# Learned estimates of DFT results for possibly hypothetical materials (not simulated directly)

With ML-r2SCAN+rVV10, we obtain for P-31m CaSb2O6(11-20) with a Fm-3m Au(100) overlayer an interface dipole barrier of -0.68 eV.